Estimates from a network trained on simulations for known or invented materials (not simulated directly).

ML-r²SCAN run on Ba3Mg9Ga3Ag16Sn6 (space group P-6m2) finished: minimum Drude plasma frequency over polarization directions = 2.8 eV